Surrogate-model predictions

We ran ML-estimated HSE06 on Mo migration by the interstitial mechanism in ZrO2 in P42/nmc (tetragonal, charge +3) and found that its migration barrier is 2.43 eV. We ran estimated HSE06 on a substitutional Ag impurity at the Si site neighboring a C self-interstitial (Ag_Si–C_i) in 4H-CSi (remark: shallow levels aren't counted) and found that its acceptor level (0/-1) above E_v is 1.67 eV. When antisite Al on the O sublattice neighboring a substitutional Se impurity at the O site (Al_O–Se_O) in alpha-Al2O3 in R-3c is calculated with estimated HSE06, the pairing energy for n-type limit, E_F = E_c (energy cost of separating the pair) is 0.92 eV. We ran estimated HSE06 on F on O's site next to interstitial Ni in monoclinic HfO2 in P21/c and found that its pairing energy for neutral defects (energy cost of separating the pair) is 0.76 eV. When a substitutional Nb impurity at the Ga site neighboring a N self-interstitial (Nb_Ga–N_i) in wurtzite GaN is calculated with ML-predicted HSE06 (remark: shallow levels aren't counted), the double donor level (+2/+1) above E_v is 1.12 eV.